Machine-learning estimates, not calculations

cubic HoHg(110) on tetragonal HfSiO$_4$(101) | ML-predicted r²SCAN+rVV10 (remark: this method failed a lab check: work of separation) | W$_{sep}$ 2.2 J/m2